{"compound": "C13H10BrN3O3", "space_group": "#2", "method": "ML-r2SCAN+rVV10", "hole mass [m_e]": 8.0}
{"compound": "NaLiTeSe3", "space_group": "#11", "method": "ML-r2SCAN+rVV10", "hole mass [m_e]": 0.83}